Machine-learning estimates, not calculations

m-HfO2, hafnium-site tungsten adjacent to hafnium-site beryllium
functional: ML-HSE06 hybrid DFT
binding energy E_b (Fermi level at the host's own trapped hole's level, > 0 is attractive): -0.2 eV

wurtzite AlN in P6_3mc, hexagonal, interstitial iron adjacent to aluminum-site tantalum
functional: surrogate HSE06 hybrid DFT
binding energy E_b (Ta(Al)^•• + Fe(i)^• → (Ta(Al)-Fe(i))^•••, > 0 is attractive): -1.04 eV